AlRh4C2Si (space group P-6m2) | ML-DFT-r2SCAN | plasma frequency 4.39 eV
Ru3LaSi2 (space group P6/mmm) | ML-DFT-r2SCAN | plasma frequency 4.83 eV
Au2RhSnY (space group I-4m2) | ML-DFT-r2SCAN | plasma frequency 4.57 eV
Zn2AuZr (space group F-43m) | ML-DFT-r2SCAN | plasma frequency 5.53 eV
CrSn10 (space group P-62c) | ML-DFT-r2SCAN | plasma frequency 4.31 eV
PbAu2Sb (space group P-6m2) | ML-DFT-r2SCAN | plasma frequency 6.69 eV
La2SiNF (space group I-4m2) | ML-DFT-r2SCAN | plasma frequency 2.81 eV
Ga3MgSr4O12 (space group P-62m) | ML-DFT-r2SCAN | plasma frequency 0.91 eV
In4Pd4Mg5 (space group Pc) | ML-DFT-r2SCAN | plasma frequency 4.89 eV
S3Hf2 (space group R-3m) | ML-DFT-r2SCAN | plasma frequency 4.34 eV
La6SbAs2S3 (space group C2/m) | ML-r2SCAN+rVV10 | plasma frequency 3.36 eV
Sn2In2Mg3 (space group C2/m) | ML-DFT-r2SCAN | plasma frequency 5.84 eV
Ni2La5Ge (space group I4/mcm) | ML-DFT-r2SCAN | plasma frequency 2.22 eV
Nb2Ti3Fe (space group R-3m) | ML-DFT-r2SCAN | plasma frequency 2.93 eV
Mg4Pd4Si3 (space group C2/c) | ML-DFT-r2SCAN | plasma frequency 3.56 eV
La6Lu2ScGe6 (space group Immm) | ML-DFT-r2SCAN | plasma frequency 1.64 eV
Al5ScZr3N5 (space group P-3m1) | ML-DFT-r2SCAN | plasma frequency 4.13 eV
Ga4Pd4Ca3 (space group I-43m) | ML-DFT-r2SCAN | plasma frequency 3.13 eV
CuZn30Y3C2 (space group Pmmm) | ML-DFT-r2SCAN | plasma frequency 3.89 eV
InZn2Ni8 (space group C2/m) | ML-DFT-r2SCAN | plasma frequency 4.23 eV
V5Fe6Al (space group Immm) | ML-DFT-r2SCAN | plasma frequency 3.22 eV
ErAl (space group Pnma) | ML-DFT-r2SCAN | plasma frequency 3.09 eV
Mn3V2FePd12 (space group Pmmn) | ML-DFT-r2SCAN | plasma frequency 2.99 eV
VMn2Rh (space group P4/mmm) | ML-DFT-r2SCAN | plasma frequency 3.95 eV
TiIr3C4 (space group Pm-3m) | ML-r2SCAN, from the Fermi surface | mean plasma frequency 6.28 eV
Sn2Ir3AgGa4 (space group P-4m2) | ML-DFT-r2SCAN | plasma frequency 4.42 eV
Au6PtAg2Zn6Ba3 (space group R-3m) | ML-DFT-r2SCAN | plasma frequency 4.23 eV
AuZr3N (space group Pm-3m) | ML-DFT-r2SCAN | plasma frequency 3.76 eV
InAlAg2Ba (space group Imm2) | ML-DFT-r2SCAN | plasma frequency 4.56 eV
Ga2AuCa2P3 (space group P-6m2) | ML-DFT-r2SCAN | plasma frequency 1.25 eV
Ga2In3Zn9 (space group Immm) | ML-DFT-r2SCAN | plasma frequency 7.61 eV
Ti5Si (space group Cmmm) | ML-DFT-r2SCAN | plasma frequency 2.24 eV